Machine-learning estimates, not calculations

| Compound | Space group | Case | Theory | Migration barrier [eV] |
|---|---|---|---|---|
| zinc-blende ZnTe | - | diffusion of Zn-site Ag via Zn vacancies, charge state -3 | ML-predicted DFT (r2SCAN) | 1.27 |
| wurtzite ZnO | - | Ru diffusing interstitially, charge state +1 | surrogate hybrid DFT (HSE06) | 0.97 |
| orthorhombic YF3 | - | S diffusing interstitially, charge state 0 | ML-predicted hybrid DFT (HSE06) | 0.63 |
| zinc-blende GaSb | - | diffusion of Ga-site Zr via Ga vacancies, charge state -1 | ML-estimated hybrid DFT (HSE06) | 1.97 |
| α-quartz GeO2 | - | Mo diffusing interstitially, charge state +3 | ML-estimated DFT (r2SCAN) | 1.03 |
| bixbyite Sc2O3 | - | Fe diffusing interstitially, charge state +3 | estimated hybrid DFT (HSE06) | 1.64 |
| wurtzite GaN | - | Zr diffusing interstitially, charge state +2 | ML-estimated DFT (r2SCAN) | 1.8 |
| zinc-blende ZnS | - | Zr diffusing interstitially, charge state +1 | ML-predicted hybrid DFT (HSE06) | 1.33 |
| 3C-SiC | - | diffusion of Si-site Co via Si vacancies, charge state -1 | estimated DFT (r2SCAN) | 3.94 |
| Y2O3 | Ia-3 | As migration by the vacancy mechanism, bixbyite, on O's site, paired with a vacancy of O, charge -1 | ML-DFT (r2SCAN) | 2.59 |
| β-Si3N4 | - | Ga diffusing interstitially, charge state -1 | ML-predicted DFT (r2SCAN) | 0.19 |
| rhombohedral YOF | - | diffusion of Y-site Ca via Y vacancies, charge state -4 | ML-DFT (r2SCAN) | 2.88 |
| SnO2 | P42/mnm | Si migration by the interstitial mechanism, rutile, charge +2 | ML-estimated DFT (r2SCAN) | 0.96 |
| fluorite-type CaF2 | - | Zr diffusing interstitially, charge state +2 | ML-hybrid DFT (HSE06) | 2.04 |
| ZnSe | F-43m | In migration by the vacancy mechanism, zinc-blende, on Zn's site, paired with a vacancy of Zn, charge -1 | ML-predicted hybrid DFT (HSE06) | 1.55 |
| wurtzite BeO | - | diffusion of O-site Cl via O vacancies, charge state +3 | surrogate hybrid DFT (HSE06) | 2.68 |